Estimates, from a fitted model

# ML-estimated hardness [gigapascals]; ML-estimated volume modulus [gigapascals]; ML-estimated shear modulus [GPa]
La<sub>4</sub>Ti<sub>3</sub>SiO<sub>14</sub> is 7.9 146 69
Ce3Ni2 is 1.99 38.7 13.9
RbFeC<sub>4</sub>O<sub>8</sub> is 3.54 41.5 17.3
Mo<sub>0.8</sub>S<sub>0.2</sub> is 6.6 227 79
Sr7Fe3 is 0.84 18.1 7.2
Mo<sub>0.2</sub>Re<sub>0.8</sub>C is 23.1 410 238
Pnma ScCrS<sub>3</sub> is 4.33 72 41.9
CeBIr<sub>3</sub> is 8.9 218 63
NdZnO is 5.1 96 48.4
Ni3Ge2 is 5.6 166 63
CoHoSi<sub>4</sub> is 9.7 130 83
Yb0.123Ta0.1Ti0.697Al1.08 is 5.4 111 74
Cd<sub>2</sub>Ga<sub>3</sub>Ag<sub>3</sub>Se<sub>8</sub> is 1.79 51 17.2
LaCeCuS3 is 2.91 69 34.3
Ta10Fe3Co6Rh2 is 12.2 251 88
Tb2CdGe2 is 4.51 81 52
CrRhSi is 7.2 178 92
HgPd<sub>2</sub>S<sub>3</sub> is 2.07 67 22.2
Al12Se is 2.79 73 36.8
YRh3B0.74C0.26 is 7.0 188 80
AlCo2 is 4.99 166 73
Tm<sub>0.8</sub>S<sub>0.2</sub> is 1.81 63 34.9
Mo<sub>1.57</sub>Pt<sub>0.43</sub> is 7.8 294 101
Pnnm C<sub>0.97</sub>O<sub>0.03</sub> is 51 160 139
Rh<sub>0.87</sub>Pd<sub>0.13</sub> is 1.07 255 126
Fe<sub>5</sub>GeB<sub>2</sub> is 11.1 188 97
Fe<sub>2</sub>Te<sub>5</sub> is 2.32 63 47.5
C2/c Ca<sub>2</sub>Si<sub>4</sub>Li<sub>10</sub>Al<sub>4</sub>O<sub>21</sub> is 7.2 102 62
La<sub>5</sub>Ni<sub>3</sub> is 2.16 39.6 12.9
BeGeGa2 is 3.86 73 36.2
Ni<sub>0.8</sub>SbS<sub>0.2</sub> is 4.02 106 46.8
Re<sub>0.09</sub>Rh<sub>0.91</sub> is 2.16 270 153